| Crystal | Symmetry | Theory | Result |
|---|---|---|---|
| Zn4Mn2HfRb4P2Se15 | C2/m | ML-r2SCAN+rVV10 | m*_DOS (electrons) 3.1 m₀ |
| CdNi4Sc | F-43m | ML-DFT (r2SCAN) | DOS at EF 0.590 per eV per atom |